# ML estimates (not simulated directly)

| compound | space group | system | theory | remark | result |
|---|---|---|---|---|---|
| Cu2Se3Si(010) surface | Pnma | - | ML-r2SCAN | - | ionization energy 4.99 eV |
| Ga0.5625In0.4375As/AlP0.9375As0.0625 heterostructure (substrate: GaP0.3125Sb0.6875(001)) | - | - | ML-HSE06 + SOC | this method failed a lab check | hole barrier from the first layer into the second 0.60 eV |
| crystalline W3Mo/a-ZrO2 stack | - | - | ML-r2SCAN | a learned potential made the glass; this method failed a lab check | effective work function 3.99 eV |
| BaIr2O6 | R3 | - | ML-r2SCAN | - | formation energy -1.36 eV per atom |
| amorphous 68.7SiO2·15.3Li2O·7.4P2O5·8.6ZrO2 | - | - | ML-r2SCAN | a learned potential made the glass | static dielectric constant 5.62 |
| W(La) alloy at 450 K | - | - | ML-r2SCAN | - | free energy of segregation to grain boundaries -2.67 eV |
| Cr6Fe4Mo3V18W | Cmmm | - | ML-r2SCAN | - | formation energy -0.03 eV per atom |
| amorphous Zr51Hf49 oxynitride with 48% N | - | - | ML-r2SCAN+rVV10 | a learned potential made the glass | formation energy -2.70 eV/atom |
| Ca4FeIr4 | I41/amd | - | ML-r2SCAN | - | plasma frequency 2.39 eV |
| Ca3MnZn2B6O15 | P21/m | at 300 K | ML-r2SCAN | - | isotopically pure lattice thermal conductivity 3.12 W/(m K) |
| AlGaN2(000-1)/Pt3In interface | - | - | ML-r2SCAN | - | interface energy 1.40 J/m² |
| amorphous Ge19Te60Se21 | - | - | ML-r2SCAN with HSE06's shift | a learned potential made the glass; this method failed a lab check | estimated Tauc gap 0.78 eV |